Properties predicted by machine learning for materials that may not exist (not simulated directly):

Calculations on glassy B₀.₅La₀.₄₃Si₀.₀₇O₁.₅₄ with ML-r²SCAN with HSE06's shift (remark: a learned potential made the glass; this method failed a lab check) yield an estimated Tauc gap of 6.27 eV.
Calculations on Si (110) contacted by CrP₂ with ML-DFT (r2SCAN) yield an interface energy of 1.21 J/m².
With ML-r²SCAN with hybrid band edges, we obtain for the 1L WSe₂/amorphous Ca₀.₇Si₀.₃O₁.₃ interface (remark: a learned potential made the glass; this method failed a lab check) an electron barrier of 2.83 eV.
Calculations on the (10-14) face of Mn₃In (P6₃/mmc, #194) with ML-RPBE yield an adsorption energy of OH by RPBE of -0.75 eV.
With ML-r²SCAN and r²SCAN+rVV10, we obtain for Zn₃BeS₄ (P-43m, #215) an electronic permittivity of 5.30.
Calculations on WSe₂ (0001) (P6₃/mmc) on ScAl₃C₃ (0001) (P6₃/mmc) with ML-r²SCAN+rVV10 (remark: this method failed a lab check) yield a work of separation of 0.78 J/m².
With ML-HSE06+SOC, we obtain for the InP/Al₀.₁₈₇₅Ga₀.₈₁₂₅As₀.₃₇₅Sb₀.₆₂₅ interface, coherently strained to (001)-oriented In₀.₃₇₅Al₀.₆₂₅As (remark: this method failed a lab check) a hole barrier from the first layer into the second of -0.92 eV.
Calculations on SrCaSn₂O₆ (R-3, #148) with ML-DFT (r2SCAN) yield a hole mass of 4.1 m_e.
With ML-r²SCAN+rVV10, we obtain for glassy Se₀.₅₄Ge₀.₃₃Sb₀.₁₃ (remark: a learned potential made the glass) a formation energy of -0.14 eV/atom.
With ML-DFT (r2SCAN), we obtain for Cs₂CdSn (Cmcm, #63) (temperature: 300) a mean lattice thermal conductivity with one isotope of each element at 300 K by the Boltzmann equation in r2SCAN of 0.44 W/(m K).
With ML-r²SCAN+rVV10, we obtain for glassy Se₀.₆Si₀.₃₁In₀.₀₉ (remark: a learned potential made the glass) a formation energy of -0.38 eV/atom.
Calculations on Na₂PtO₃ (P6₃/mcm, #193) (at 300 K) with ML-DFT (r2SCAN) yield an isotopically pure lattice thermal conductivity of 11.6 W/(m K).
With ML-DFT (r2SCAN), we obtain for a neutral Ta-site vacancy (V_{Ta}) in ZnIrTaO₆ (P4₂nm, #102) (Ta-rich) a formation energy of 12.80 eV.
Calculations on glassy Hf₀.₅Al₀.₃₉Ti₀.₁₁O₁.₈ with ML-r²SCAN with HSE06's shift (remark: a learned potential made the glass; this method failed a lab check) yield an estimated Tauc gap of 4.32 eV.
With ML-DFT (r2SCAN), we obtain for Cu₂TiSe₃ (C2/m, #12) a mean lattice thermal conductivity with one isotope of each element at 300 K by the Boltzmann equation in r2SCAN of 2.33 W/(m K).
With ML-r²SCAN+rVV10, we obtain for CsHgCl3 (Pnma) a mean lattice thermal conductivity with one isotope of each element at 300 K by the Boltzmann equation in r2SCAN of 0.45 W/(m K).